These calculated values have been blurred a little, so none is exact

According to approximate HSE06 hybrid DFT, diffusion of interstitial Ag in monoclinic hafnia (space group P2_1/c, #14) (singly positive) has a 3D migration energy barrier Em of 2.01 eV.
At the approximate HSE06 hybrid DFT level, B on Si's site next to Ga on Si's site in 4H-SiC (space group P63mc) shows a pair binding energy for (B(Si)–Ga(Si)) (q = -2) formed from B(Si) (q = -1) + Ga(Si) (q = -1) (positive = bound) of -0.63 eV.
At the approximate HSE06 hybrid DFT level, Ca on Zr's site next to N on O's site in monoclinic ZrO2 (space group P21/c) (remark: Ca_Zr–N_O(-1) has rearranged away from the named sites; the host may rearrange around Ca_Zr–N_O(-1)) shows a pair binding energy for (Ca(Zr)–N(O)) (q = -1) formed from Ca(Zr) (q = -2) + N(O) (q = +1) (positive = bound) of 1.58 eV.
At the approximate HSE06 hybrid DFT level, a pair made of a B dopant on an Al site and a Zr dopant on an Al site in AlN (aluminum nitride) shows a pair binding energy for neutral pair from neutral constituents (positive = bound) of 0.39 eV.
According to approximate HSE06 hybrid DFT, a pair made of a Sn dopant on a Si site and a Zr dopant on a Si site in alpha-quartz silica (space group P3_221, #154) has a pair binding energy for (Sn(Si)–Zr(Si)) (q = 0) formed from Sn(Si) (q = 0) + Zr(Si) (q = 0) (positive = bound) of -0.44 eV.
According to approximate HSE06 hybrid DFT, a pair made of substitutional Sb and substitutional Sb in Ge (germanium) has a pair binding energy for (Sb(Ge)–Sb(Ge)) (q = +2) formed from Sb(Ge) (q = +1) + Sb(Ge) (q = +1) (positive = bound) of -0.73 eV.
According to approximate HSE06 hybrid DFT, a pair made of a Li dopant on a Zn site and a Li dopant on a Zn site in InGaZnO4 (IGZO) (space group P2/m, #10) (atomically ordered alloy) has a pair binding energy for (Li(Zn)–Li(Zn)) (q = -1) formed from Li(Zn) (q = -1) + Li(Zn) (q = 0) (positive = bound) of -0.15 eV.
According to approximate HSE06 hybrid DFT, C on O's site next to Zr on Ga's site in beta-Ga2O3 (space group C2/m) (remark: C_O–Zr_Ga(+5) has rearranged away from the named sites; C_O–Zr_Ga(+5) may not be converged; C_O–Zr_Ga(+4) has rearranged away from the named sites; C_O–Zr_Ga(+4) may not be converged) has a transition level ε(+4/+5) measured down from the CBM of 2.6 eV.
At the approximate HSE06 hybrid DFT level, a pair made of a F dopant on an O site and an O vacancy in alpha-aluminum oxide shows a pair binding energy for (F(O)–V(O)) (q = +3) formed from F(O) (q = +1) + V(O) (q = +2) (positive = bound) of -0.82 eV.
At the approximate HSE06 hybrid DFT level, a pair made of substitutional Ge and a monovacancy in C (carbon) (space group Fd-3m, #227) shows a pair binding energy for (Ge(C)–V(C)) (q = +1) formed from Ge(C) (q = 0) + V(C) (q = +1) (positive = bound) of 5.49 eV.
According to approximate r2SCAN meta-GGA, H migration by the interstitial mechanism in GaSb (space group F-43m) (zinc-blende, charge -1) has a 3D migration energy barrier Em of 1.23 eV.
At the approximate HSE06 hybrid DFT level, a pair made of substitutional As and substitutional P in Si (silicon) shows a pair binding energy for EF = Ev + Eg/2 (positive = bound) of -1.47 eV.
At the approximate HSE06 hybrid DFT level, a pair made of an Al dopant on a Zn site and a Te vacancy in ZnTe (zinc telluride) (remark: the host may rearrange around Al_Zn–v_Te(-1); Al_Zn–v_Te can rearrange into a lower defect) shows a transition level ε(-1/+1) measured from the VBM of 1.37 eV.
According to approximate HSE06 hybrid DFT, Be on Ga's site next to a vacancy of Ga in wurtzite GaN (space group P63mc) (remark: Be_Ga–v_Ga(+2) can rearrange into a lower defect; the host may rearrange around Be_Ga–v_Ga(+2); Be_Ga–v_Ga(+1) can rearrange into a lower defect; the host may rearrange around Be_Ga–v_Ga(+1); Be_Ga–v_Ga can rearrange into a lower defect) has a transition level ε(+1/+2) measured from the VBM of 0.74 eV.
At the approximate HSE06 hybrid DFT level, a pair made of a Ta dopant on a Hf site and a Hf vacancy in HfZrO4 (HZO) (space group Pc, #7) (atomically ordered alloy) (remark: v_Hf can rearrange into a lower defect) shows a pair binding energy for EF = Ev + Eg/2 (positive = bound) of 0.73 eV.